{"formula": "LiAlO2", "sg": "#166", "case": "neutral Al vacancy, under aluminum-rich conditions", "xc": "ML-r2SCAN", "defect formation energy [eV]": 13.09}
{"formula": "NaTa3O8", "sg": "C2/c", "case": "neutral Na vacancy, Na-rich", "xc": "ML-r2SCAN", "defect formation energy [eV]": 5.76}
{"formula": "Co21In2O6", "sg": "#225", "case": "neutral In vacancy, under indium-rich conditions", "xc": "ML-r2SCAN", "defect formation energy [eV]": 0.90}
{"formula": "Rb2Ta2MoSeO12", "sg": "#5", "case": "neutral O vacancy, under oxygen-rich conditions", "xc": "ML-HSE06", "defect formation energy [eV]": 1.37}
{"formula": "Ca3LaSb3", "sg": "#161", "case": "neutral Ca vacancy, under calcium-rich conditions", "xc": "ML-r2SCAN+rVV10", "defect formation energy [eV]": 3.45}
{"formula": "Hg5S3Se2", "sg": "#119", "case": "neutral Hg vacancy, under mercury-rich conditions", "xc": "ML-r2SCAN", "defect formation energy [eV]": 1.58}
{"formula": "Hf3Sn4Ge2S3O9", "sg": "P21/m", "case": "neutral O vacancy, O-rich", "xc": "ML-HSE06+D3", "defect formation energy [eV]": 4.85}
{"formula": "AuW23N48", "sg": "P1", "case": "neutral N vacancy, N-rich", "xc": "ML-r2SCAN", "defect formation energy [eV]": 0.09}
{"formula": "FrNp2F8", "sg": "C2/m", "case": "neutral F vacancy, F-rich", "xc": "ML-r2SCAN", "defect formation energy [eV]": 4.84}
{"formula": "Cu2Pa2O7", "sg": "#15", "case": "neutral O vacancy, under oxygen-rich conditions", "xc": "ML-r2SCAN", "defect formation energy [eV]": 2.63}
{"formula": "BaPt2O4", "sg": "#88", "case": "neutral O vacancy, under oxygen-rich conditions", "xc": "ML-r2SCAN", "defect formation energy [eV]": 2.11}
{"formula": "LaZr3N5", "sg": "#12", "case": "neutral N vacancy, under nitrogen-rich conditions", "xc": "ML-r2SCAN", "defect formation energy [eV]": 2.11}
{"formula": "Y6ZnSb2", "sg": "#189", "case": "neutral Y vacancy, under yttrium-rich conditions", "xc": "ML-r2SCAN+rVV10", "defect formation energy [eV]": 1.82}
{"formula": "MgHfCu4", "sg": "#31", "case": "neutral Cu vacancy, under copper-rich conditions", "xc": "ML-r2SCAN", "defect formation energy [eV]": 1.05}
{"formula": "Hf4Co4Ge7", "sg": "I4/mmm", "case": "neutral Hf vacancy, Hf-rich", "xc": "ML-r2SCAN", "defect formation energy [eV]": 2.78}
{"formula": "Np2Cd2Sb2W2O17", "sg": "#9", "case": "neutral O vacancy, under oxygen-rich conditions", "xc": "ML-r2SCAN", "defect formation energy [eV]": 2.77}
{"formula": "AuVO3", "sg": "#1", "case": "neutral O vacancy, under oxygen-rich conditions", "xc": "ML-r2SCAN+U", "defect formation energy [eV]": 3.11}
{"formula": "Bi2Se3O10(TeO3)2", "sg": "C2/c", "case": "neutral Te vacancy, Te-rich", "xc": "ML-r2SCAN+rVV10", "defect formation energy [eV]": 6.04}
{"formula": "Y4Al4O11", "sg": "#1", "case": "neutral O vacancy, under oxygen-rich conditions", "xc": "ML-HSE06", "defect formation energy [eV]": 6.12}
{"formula": "MgScCeN3", "sg": "#151", "case": "neutral N vacancy, under nitrogen-rich conditions", "xc": "ML-r2SCAN", "defect formation energy [eV]": 2.53}
{"formula": "Ti2Ge2N5", "sg": "#164", "case": "neutral N vacancy, under nitrogen-rich conditions", "xc": "ML-r2SCAN", "defect formation energy [eV]": 1.28}
{"formula": "YScAl2O6", "sg": "#88", "case": "neutral Sc vacancy, under scandium-rich conditions", "xc": "ML-r2SCAN", "defect formation energy [eV]": 14.52}
{"formula": "SrZnP2", "sg": "#62", "case": "neutral P vacancy, under phosphorus-rich conditions", "xc": "ML-r2SCAN+rVV10", "defect formation energy [eV]": 1.33}
{"formula": "Pd2SnP", "sg": "P21/c", "case": "neutral Sn vacancy, Sn-rich", "xc": "ML-r2SCAN", "defect formation energy [eV]": 1.23}